Machine-learning estimates, not calculations

Within estimated r2SCAN+rVV10, rhombohedral LaAlO₃(112̄0) on top of rhombohedral MgTiO₃(011̄2) is found to have an interfacial work of separation of 1.71 J m-2. Within estimated r2SCAN+rVV10, F-43m ZrCoBi(110) on F-43m GaN(110) is found to have an interfacial work of separation of 2.4 J m-2. cubic CaTe(100) on top of tetragonal SnO₂(100) was studied in estimated r2SCAN+rVV10, where its interfacial work of separation equals 0.64 J m-2. hcp Tl(101̄1) on top of orthorhombic RuB₂(110) was studied in estimated r2SCAN+rVV10, where its interfacial work of separation equals 1.59 J m-2.